# Surrogate-model predictions for possibly hypothetical materials

With ML-r2SCAN+rVV10, we obtain for Pb31KSe32 [Pm-3m] a bulk modulus of 54 GPa.